# Predictions of a model fitted to DFT for known or invented materials (not calculations)

* ZrNBr (R-3m), C on N's site, in the growth that favours it most: ML-r2SCAN+rVV10 with HSE06 band edges (remark: further charges may be stable) ΔHf (EF = E_VBM + Eg/2) 1.7 eV
* La2SeS2 (Immm), Li substituting for S (Li_S), growth conditions most conducive to defect formation: ML-r2SCAN+rVV10 with HSE06 band edges (remark: further charges may be stable) ΔHf (EF = E_VBM + Eg/2) 0.3 eV
* TaON (P2_1/c), Se substituting for N (Se_N), growth conditions most conducive to defect formation: ML-r2SCAN with HSE06 band edges (remark: further charges may be stable) ΔHf (EF = E_VBM + Eg/2) 2.6 eV
* CdZnO2 (Pna21), N on O's site, in the growth that favours it most: ML-r2SCAN with HSE06 band edges (remark: further charges may be stable) ΔHf (EF = E_VBM + Eg/2) 3.2 eV
* MgIn2SnO6 (Pna2_1), In interstitial (In_i), growth conditions most conducive to defect formation: ML-r2SCAN with HSE06 band edges (remark: further charges may be stable) ΔHf (EF = E_VBM + Eg/2) 0.2 eV
* Y2ZnSe4 (Pnma), missing Y atom (V_Y), growth conditions most conducive to defect formation: ML-r2SCAN with HSE06 band edges (remark: further charges may be stable) ΔHf (EF = E_VBM + Eg/2) 1.7 eV
* Ga2Te3 (Cc), I on Te's site, in the growth that favours it most: ML-r2SCAN+rVV10 with HSE06 band edges (remark: further charges may be stable) ΔHf (EF = E_VBM + Eg/2) 1.2 eV
* RbB3O5 (P2_12_12_1), Rb-on-B antisite defect (Rb_B), growth conditions most conducive to defect formation: ML-r2SCAN with HSE06 band edges (remark: further charges may be stable) ΔHf (EF = E_VBM + Eg/2) 3.7 eV
* ScN (Fm-3m), interstitial H, in the growth that favours it most: ML-r2SCAN with HSE06 band edges (remark: further charges may be stable) ΔHf (EF = E_VBM + Eg/2) 1.2 eV
* Ti2FePtSb2 (I-42d), B interstitial defect (B_i), growth conditions most conducive to defect formation: ML-r2SCAN with HSE06 band edges (remark: further charges may be stable) ΔHf (EF = E_VBM + Eg/2) 3.5 eV
* MgC20N2F28 (P-1), Ag substituting for Mg (Ag_Mg): an ML model of the study of a defect (r2SCAN+rVV10, against HSE06's band edges) (remark: further charges may be stable) E_f(defect) at EF = (EV + EC)/2 for the most favorable chemical potentials -0.7 eV
* SiO2 (P212121), interstitial H: an ML model of the study of a defect (r2SCAN, against HSE06's band edges) (remark: further charges may be stable) E_f(defect) at EF = (EV + EC)/2 for the most favorable chemical potentials 1.8 eV
* Bi4As2Se3 (P-3m1), H interstitial defect (H_i): an ML model of the study of a defect (r2SCAN+rVV10, against HSE06's band edges) (remark: further charges may be stable) E_f(defect) at EF = (EV + EC)/2 for the most favorable chemical potentials 0.9 eV
* WN2 (P6_422), Mn substituting for W (Mn_W): an ML model of the study of a defect (r2SCAN, against HSE06's band edges) (remark: further charges may be stable) E_f(defect) at EF = (EV + EC)/2 for the most favorable chemical potentials 2.8 eV
* Sr3(BO3)P (Cc), missing B atom (V_B), growth conditions most conducive to defect formation: ML-r2SCAN with HSE06 band edges (remark: further charges may be stable) ΔHf (EF = E_VBM + Eg/2) 3.5 eV
* AgHg2AlS4 (Pmn2_1), H interstitial defect (H_i), growth conditions most conducive to defect formation: ML-r2SCAN with HSE06 band edges (remark: further charges may be stable) ΔHf (EF = E_VBM + Eg/2) 0.7 eV
* CaSc2O4 (Pnma), H substituting for O (H_O): an ML model of the study of a defect (r2SCAN, against HSE06's band edges) (remark: further charges may be stable) E_f(defect) at EF = (EV + EC)/2 for the most favorable chemical potentials 0.1 eV
* GaAs (P6_3mc), missing As atom (V_As), growth conditions most conducive to defect formation: ML-r2SCAN with HSE06 band edges (remark: further charges may be stable) ΔHf (EF = E_VBM + Eg/2) 2.7 eV
* ZrSn2O6 (P-31m), interstitial H: an ML model of the study of a defect (r2SCAN, against HSE06's band edges) (remark: further charges may be stable) E_f(defect) at EF = (EV + EC)/2 for the most favorable chemical potentials -0.1 eV
* Ba3Pu3Np4Te2O24 (Cc), Sr substituting for Ba (Sr_Ba): an ML model of the study of a defect (r2SCAN+rVV10, against HSE06's band edges) (remark: further charges may be stable) E_f(defect) at EF = (EV + EC)/2 for the most favorable chemical potentials 0.2 eV
* Zn4V2O9 (P2_1), H interstitial defect (H_i), growth conditions most conducive to defect formation: ML-r2SCAN with HSE06 band edges (remark: further charges may be stable) ΔHf (EF = E_VBM + Eg/2) 0.1 eV
* Ta3N5 (Cmcm), O interstitial defect (O_i): an ML model of the study of a defect (r2SCAN, against HSE06's band edges) (remark: further charges may be stable) E_f(defect) at EF = (EV + EC)/2 for the most favorable chemical potentials 2.9 eV
* BaGeO3 (C2/c), Sb substituting for Ge (Sb_Ge), growth conditions most conducive to defect formation: ML-r2SCAN with HSE06 band edges (remark: further charges may be stable) ΔHf (EF = E_VBM + Eg/2) 1.1 eV
* MoN2 (P-6m2), O substituting for N (O_N): an ML model of the study of a defect (r2SCAN, against HSE06's band edges) (remark: further charges may be stable) E_f(defect) at EF = (EV + EC)/2 for the most favorable chemical potentials 2.3 eV
* Ba6SrZr(BO3)6 (R-3), N substituting for O (N_O), growth conditions most conducive to defect formation: ML-r2SCAN with HSE06 band edges (remark: further charges may be stable) ΔHf (EF = E_VBM + Eg/2) 1.6 eV
* Sr9Ga7BP14 (P2_1), Si substituting for B (Si_B), growth conditions most conducive to defect formation: ML-r2SCAN with HSE06 band edges (remark: further charges may be stable) ΔHf (EF = E_VBM + Eg/2) 0.9 eV
* Rb3ZnCu2As3 (P-1), Rb interstitial (Rb_i), growth conditions most conducive to defect formation: ML-r2SCAN with HSE06 band edges (remark: further charges may be stable) ΔHf (EF = E_VBM + Eg/2) 1.9 eV
* HgZnSe2 (I-42d), Zn-on-Hg antisite defect (Zn_Hg), growth conditions most conducive to defect formation: ML-r2SCAN+rVV10 with HSE06 band edges (remark: further charges may be stable) ΔHf (EF = E_VBM + Eg/2) 0.0 eV
* NaSrSnSe (F-43m), Co substituting for Sn (Co_Sn), growth conditions most conducive to defect formation: ML-r2SCAN+rVV10 with HSE06 band edges (remark: further charges may be stable) ΔHf (EF = E_VBM + Eg/2) 1.6 eV
* CaZn2(AsO4)2 (P-1), F substituting for As (F_As), growth conditions most conducive to defect formation: ML-r2SCAN with HSE06 band edges (remark: further charges may be stable) ΔHf (EF = E_VBM + Eg/2) 5.9 eV
* Sb4Se3Te3 (Pmc21), Sn on Sb's site, in the growth that favours it most: ML-r2SCAN+rVV10 with HSE06 band edges (remark: further charges may be stable) ΔHf (EF = E_VBM + Eg/2) 0.2 eV
* Zr4TiSnO12 (P2_1), missing O atom (V_O), growth conditions most conducive to defect formation: ML-r2SCAN with HSE06 band edges (remark: further charges may be stable) ΔHf (EF = E_VBM + Eg/2) 0.5 eV